README: all listed values are machine-learned estimates of what the stated method would give and should not be cited as calculations or measurements. Some random noise has been added.

[ML-DFT (r2SCAN)] The bulk-to-interface transfer energy (dopant energy at the best interface site minus that in the semiconductor) for Li at an interstitial site at the boundary between SiGe(001) and a film of HfSi2 (remark: an idealized interface) is -1.0 eV.
We report the ML-hybrid DFT (HSE06) pairwise binding energy for monolayer WSe2 containing substitutional P on the Se site and the Pd adatom as nearest neighbours (remark: all defects neutral) as 2.5 eV.
Modelling the Al(111)-on-tetragonal zirconia-structured HfO2(001) interface carrying an amount of Cr equivalent to 0.17 ML (remark: not checked against measurements) with ML-DFT (r2SCAN), one finds that the relaxed work of adhesion is 0.8 J m-2.
The ML-hybrid DFT (HSE06) number for the pairing energy (neutral defects, positive if bound) of a complex of Mo incorporated on the Zn sublattice and C incorporated on the Zn sublattice in cubic ZnS is 1.5 eV.
The segregation energy per dopant atom for Zn occupying one Ge site at the plane of contact between NbB (relaxed from COD 1511254) and Ge(111) (remark: an idealized interface), according to ML-DFT (r2SCAN), is -0.9 eV.
We report the ML-DFT (r2SCAN) interface segregation energy (referenced to the dopant inside the semiconductor, negative if the best interface site attracts it) for an extra Zr atom between lattice sites at the junction of a-Si0.7Ge0.3O2 and Si(001) (remark: an idealized interface; a learned potential made the glass) as -2.46 eV.
If ML-DFT (r2SCAN) is used for the interface between Al(001) and C54-structured TiSi2(111) containing 3.7 H atoms per square nanometre (remark: not checked against measurements), the resulting relaxed adhesion energy (work per area to split the interface, minimized over which surface keeps the impurity) is 1.3 J m-2.
For a pair made of a W interstitial defect and substitutional Ba on the Al site in alpha-alumina, we find the ML-hybrid DFT (HSE06) pair binding energy (energy cost of separating the pair) for neutral pair from neutral constituents to be 6.46 eV.
Based on ML-hybrid DFT (HSE06), the complex binding energy (neutral pair from neutral constituents, > 0 is attractive) for Ni on In's site next to Y on Ga's site in CuAu-I ordered InGaAs2 (P-4m2, an ordered alloy) is estimated at about 0.18 eV.
ML-hybrid DFT (HSE06) puts the binding energy (positive if they attract) (between neutral defects) for a N-on-O substitution next to Ru at an interstitial site in α-SnO (P4/nmm, no. 129) at 1.4 eV.
For a system consisting of P_As-Hf_Ga in zinc blende GaAs, the ML-hybrid DFT (HSE06) complex binding energy (neutral defects, energy released on pairing) is 0.65 eV.
Based on ML-r2SCAN+rVV10, the work of separation (relaxed, with the impurity staying on whichever surface gives the lower energy) for a layer of Ir(111) on a substrate of quartz-structured GeO2(0001) with 1.2e15 atoms/cm² of O sandwiched between them (remark: this method failed a lab check: a work of adhesion's change between two substrates) is estimated at 0.28 J m-2.
System: substitutional N on the Si site sitting between the a-Sc0.8Y0.2O1.5 film and the Si(001) surface (remark: an idealized interface; a learned potential made the glass); functional: ML-DFT (r2SCAN); segregation energy per dopant atom: about -1.14 eV.
Q: What is the ML-hybrid DFT (HSE06) binding energy Eb for neutral pair from neutral constituents (> 0 is attractive) for the Cl–Si complex (Cl(N)–Si(Al)) in wurtzite AlN? A: 0.5 eV.
With ML-hybrid DFT (HSE06), the complex binding energy for neutral pair from neutral constituents (> 0 is attractive) for the W$_{\mathrm{Si}}$-Ca$_{\mathrm{Ge}}$ complex in zinc-blende SiGe (ordered mixed crystal) is 2.84 eV.
For the interface between Pd(111) and PdCoO2(01-12) containing 8.7 atoms/nm² of O (remark: not checked against measurements), the separation energy per unit area (after relaxation, impurity kept on the side that minimizes the energy) expected from ML-DFT (r2SCAN) is 1.1 J m-2.
ML-hybrid DFT (HSE06) neutral complex binding energy for an empty Mo lattice site immediately neighbouring one Ti atom adsorbed on the sheet in monolayer MoSe2: 6.5 eV.
If ML-hybrid DFT (HSE06) is used for a pair made of a substitutional beryllium impurity and a substitutional magnesium impurity ($\mathrm{Be_{Ge}}$–$\mathrm{Mg_{Ge}}$) in diamond-cubic germanium, the resulting pairing energy for neutral defects (positive means attraction) is about 1.1 eV.
